Estimates for ideal, clean interfaces

P4/mmm NbIr(101) on I-42d CuBSe2(101) | ML-estimated r2SCAN+rVV10 (remark: this method failed a lab check: work of separation) | work of separation (WoS) 2.35 J m-2
tetragonal CoPt(100)/cubic zirconium oxysulfide (110) | ML-estimated r2SCAN+rVV10 (remark: this method failed a lab check: work of separation) | work of separation (WoS) 1.78 J m-2
trigonal hafnium diselenide (0001)/orthorhombic Ba3P4(010) | ML-estimated r2SCAN+rVV10 | work of separation (WoS) 0.58 J m-2
film of lithium(110) on orthorhombic perovskite-structured calcium stannate (001) | ML-estimated r2SCAN+rVV10 (remark: this method failed a lab check: a work of adhesion's change between two substrates) | interfacial cleavage energy 3.05 J m-2
Fm-3m Au(110) on Fm-3m Co2MnAl(110) | ML-estimated r2SCAN+rVV10 | work of separation (WoS) 3.18 J m-2
film of strontium(111) on matlockite-structured lanthanum oxychloride (001) | ML-estimated r2SCAN+rVV10 (remark: this method failed a lab check: a work of adhesion's change between two substrates) | interfacial cleavage energy 0.39 J m-2
hexagonal niobium diboride (10-11)/orthorhombic thorium diselenide (101) | ML-estimated r2SCAN+rVV10 (remark: this method failed a lab check: work of separation) | work of separation (WoS) 0.94 J m-2
orthorhombic Ag3Sn(001)/hexagonal strontium(0001) | ML-estimated r2SCAN+rVV10 | work of separation (WoS) 1.64 J m-2
NiAl(110) on Sr-ended SrHfO3(101) (orthorhombic perovskite structure) | ML-estimated r2SCAN+rVV10 (remark: this method failed a lab check: a work of adhesion's change between two substrates) | interfacial cleavage energy 1.31 J m-2
Pnma TiB(101) on Fm-3m PbS(100) | ML-estimated r2SCAN+rVV10 (remark: this method failed a lab check: work of separation) | work of separation (WoS) 3.24 J m-2
tetragonal Zr2Ni(101)/hexagonal tungsten carbide (10-11) | ML-estimated r2SCAN+rVV10 | work of separation (WoS) 4.36 J m-2
orthorhombic barium iodide (100)/tetragonal Na2HgO2(001) | ML-estimated r2SCAN+rVV10 | work of separation (WoS) 0.18 J m-2
cubic actinium dihydride (110)/tetragonal InGaAs2(100) [zincblende (110)] | ML-estimated r2SCAN+rVV10 (remark: this method failed a lab check: work of separation) | work of separation (WoS) 1.57 J m-2
orthorhombic V3B4(001)/CrB-type tantalum monoboride (001) | ML-estimated r2SCAN+rVV10 | work of separation (WoS) 5.53 J m-2
Pm-3m RuAl(100) on P6/mmm YCo5(0001) | ML-estimated r2SCAN+rVV10 | work of separation (WoS) 4.49 J m-2
CsCl-type TbZn(111)/fcc aluminum(111) | ML-estimated r2SCAN+rVV10 | work of separation (WoS) 2.33 J m-2
hexagonal titanium diboride (10-12)/monoclinic Nb6C5(021) | ML-estimated r2SCAN+rVV10 | work of separation (WoS) 3.73 J m-2
cubic iridium(111)/hexagonal iron monostannide (10-10) | ML-estimated r2SCAN+rVV10 | work of separation (WoS) 3.62 J m-2
tetragonal manganese aluminum (001)/hexagonal nickel antimonide (0001) | ML-estimated r2SCAN+rVV10 | work of separation (WoS) 3.62 J m-2
cubic barium zirconate (100)/tetragonal Sr4As2O(001) | ML-estimated r2SCAN+rVV10 | work of separation (WoS) 1.41 J m-2
Pd(111) on Al2SiO5(101) (andalusite structure) | ML-estimated r2SCAN+rVV10 (remark: this method failed a lab check: a work of adhesion's change between two substrates) | interfacial cleavage energy 0.9 J m-2
film of calcium(001) on titanium disilicide (001) (C54 type) | ML-estimated r2SCAN+rVV10 (remark: this method has passed no lab check, and failed one on pairs that react) | interfacial cleavage energy 1.72 J m-2
cubic hafnium oxide (110)/cubic Ca3SnO(110) | ML-estimated r2SCAN+rVV10 | work of separation (WoS) 1.58 J m-2
film of iron(110) on B-type pentoxide-structured tantalum pentoxide (111) | ML-estimated r2SCAN+rVV10 (remark: this method failed a lab check: a work of adhesion's change between two substrates) | interfacial cleavage energy 1.55 J m-2
hexagonal zirconium diboride (10-11)/zinc-blende aluminum antimonide (100) | ML-estimated r2SCAN+rVV10 (remark: this method failed a lab check: work of separation) | work of separation (WoS) 1.93 J m-2
Pnma YCuS2(001) on P-3m1 Er2O2Se(0001) | ML-estimated r2SCAN+rVV10 | work of separation (WoS) 0.57 J m-2
fluorite calcium fluoride (110)/orthorhombic lanthanum chromite (100) | ML-estimated r2SCAN+rVV10 | work of separation (WoS) 1.23 J m-2
tetragonal Mo3B2(110)/rhombohedral KErTe2(10-14) | ML-estimated r2SCAN+rVV10 (remark: this method failed a lab check: work of separation) | work of separation (WoS) 1.78 J m-2
fcc aluminum(111)/hexagonal Sc5Si3(10-10) | ML-estimated r2SCAN+rVV10 | work of separation (WoS) 2.48 J m-2
fcc platinum(111)/cubic TaIr3(110) | ML-estimated r2SCAN+rVV10 | work of separation (WoS) 5 J m-2
orthorhombic cobalt monoboride (210)/orthorhombic lead zirconate (100) | ML-estimated r2SCAN+rVV10 (remark: this method failed a lab check: work of separation) | work of separation (WoS) 1.03 J m-2
P6/mmm TiB2(0001) on Im-3m Cr(100) | ML-estimated r2SCAN+rVV10 | work of separation (WoS) 5.69 J m-2